| crystal | space group | functional | remark | result |
|---|---|---|---|---|
| P212121 Rb2S5(001) on top of Pnma LaYO3(100), coincidence cell 2 | - | ML-r2SCAN+rVV10 | this method failed a lab check | work of separation 0.5 J/m² |
| Sc13ZnIn6Se6 | P21/m, monoclinic | ML-PBEsol with spin–orbit coupling | - | phonon-limited resistivity at 300 K 77 μΩ cm |
| SrCs2Se2 | I4/mmm, tetragonal | ML-DFT (r2SCAN) | - | formation energy -1.6 eV/atom |
| Sr3Y3BiAs2Se3 | Imm2, orthorhombic | ML-r2SCAN+rVV10 | - | predicted band gap 0.4 eV |